Estimated by a model fitted to DFT

- 4H-SiC, +5 state of the Nb interstitial: surrogate r2SCAN rate-limiting migration barrier 2.29 eV
- beta-Ga2O3 (C2/m), Cd_Ga-N_O complex: ML-HSE06 energy released by the reaction Cd_Ga(+1) + N_O(+4) → Cd_Ga–N_O(+5) 0.95 eV
- α-quartz SiO2, Nb_Si-H_i pair: ML-predicted HSE06 binding energy (positive if they attract) (between neutral defects) 2.48 eV
- cubic BAs (F-43m), nearest-neighbor pair of Se substituting for As and Al in place of one B atom: surrogate HSE06 defect-pair binding energy for Al_B(0) + Se_As(-1) → Al_B–Se_As(-1) 0.4 eV
- bixbyite In2O3 (Ia-3), nearest-neighbour pair of F occupying one O site and one N atom in an interstitial position: ML-predicted HSE06 binding energy at E_F = mid-gap -0.34 eV
- θ-Al2O3, Mg on Al's site next to Mo on Al's site: ML-predicted HSE06 (remark: shallow levels aren't counted) -1/-2 thermodynamic level below the CBM 0.28 eV
- wurtzite GaN (P63mc), nearest-neighbor pair of a Ni atom at an interstitial site and an extra, interstitial Ni atom: surrogate HSE06 (remark: shallow levels aren't counted) ε(+2/+1) referenced to the valence band edge 1.32 eV
- bixbyite Y2O3, vacancy of Y next to interstitial Cu: estimated HSE06 (remark: shallow levels aren't counted) transition level above valence band (+2/0) 0.94 eV